Crystal, Method, Remark, Valence band offset ΔEv (positive if lower in the substrate) [eV]
"gallium arsenide (100) (F-43m) on digallium pentatelluride (121) (I4/m), lattice match 2", ML-r2SCAN+rVV10 with HSE06 band edges, -, 0.48
OsAl2(001) (I4/mmm) on zinc telluride (110) (F-43m), ML-r2SCAN+rVV10 with HSE06 band edges, -, 0.22
Fm-3m AgBr(100) on I-42d CdSnP2(110), ML-r2SCAN+rVV10 with HSE06 band edges, -, -0.50
calcium hydride iodide (001) (P4/nmm) on palladium disulfide (001) (Pbca), ML-r2SCAN+rVV10 with HSE06 band edges, -, -1.51
platinum diarsenide (110) (Pa-3) on zirconium nickel tin (110) (F-43m), ML-r2SCAN+rVV10 with HSE06 band edges, -, -0.01
erbium oxyselenide (0001) (P-3m1) on RbHoSe2(0001) (R-3m), ML-r2SCAN+rVV10 with HSE06 band edges, 4f levels left out, -2.73
Pnnm OsP2(101) on Fd-3m C(100), ML-r2SCAN+rVV10 with HSE06 band edges, -, 0.48
yttrium scandate (001) (Pnma) on copper germanium sulfide (010) (Cc), ML-r2SCAN+rVV10 with HSE06 band edges, -, -2.41
lanthanum fluoride selenide (10-12) (P6_3/mmc) on magnesium germanium nitride (010) (Pna2_1), ML-r2SCAN+rVV10 with HSE06 band edges, -, 0.71
BaAgSb(10-10) (P6_3/mmc) on SnF3(100) (Fm-3m), ML-r2SCAN+rVV10 with HSE06 band edges, -, 3.73
lanthanum aluminate (01-12) (R-3c) on magnesium germanium arsenide (001) (I-42d), ML-r2SCAN+rVV10 with HSE06 band edges, -, -2.48
Zr3GeO8(101) (I-42m) on silicon(111) (Fd-3m), ML-r2SCAN+rVV10 with HSE06 band edges, -, -3.74